Approximate values from a learned model for known or invented materials (not simulated directly)

When a CdTa electrode on amorphous HfO2, with 4.5 O/nm² at the interface is calculated with ML-DFT (r2SCAN) (remark: a learned potential made the glass; this method failed a lab check), the WF_eff is 4.2 eV.
When K2Mg3Te4 (011) in P1, #1 is calculated with ML-DFT (r2SCAN), the ionization potential (IP) is 4.7 eV.
We ran ML-DFT (r2SCAN) on LiGeON in P4/mmm and found that its r2SCAN high-frequency relative permittivity is 4.8.
We ran ML-DFT (r2SCAN) on RbLuYSbO6 in C2, #5 and found that its predicted bandgap energy is 3.7 eV.
We ran ML-r2SCAN0 on La2ZrO5 in P2_1/c, #14 and found that its εs is 25.
We ran an ML model of a dielectric-dependent hybrid+SOC on the β-Al1.25In0.5Ga0.25O3/β-(In0.125Ga0.875)2O3 heterojunction, (−201) orientation, at the in-plane lattice constant of β-Al0.25Ga1.75O3 (remark: this method failed a lab check) and found that its conduction band discontinuity ΔEc (positive if higher in β-In0.25Ga1.75O3) is -0.6 eV.
We ran ML-r2SCAN+rVV10 on TiZn14In14Se7S30 in P-1, #2 and found that its elastic shear modulus is 24 GPa.
When Cu2NiO3 (061) in Cmmm, #65 (from the bulk band edges) is calculated with ML-DFT (r2SCAN), the ionization potential (IP) is 4.9 eV.
We ran ML-DFT (r2SCAN) on a neutral Si vacancy in SiO2 in P3121 (Si-rich) and found that its formation energy E_f is 15.2 eV.
When I41/amd TiO2(101) on P21/c Bi2O3(010) is calculated with ML-r2SCAN+rVV10 with HSE06 band edges, the valence band discontinuity ΔEv (positive if higher in TiO2) is -1.3 eV.
When bilayer PdS2 is calculated with ML-r2SCAN+rVV10 (remark: this method failed a lab check), the interfacial work of separation is 0.40 J m-2.
We ran ML-r2SCAN+rVV10 on SSb2 (10-1) in P2_1/m, #11 and found that its WF is 4.4 eV.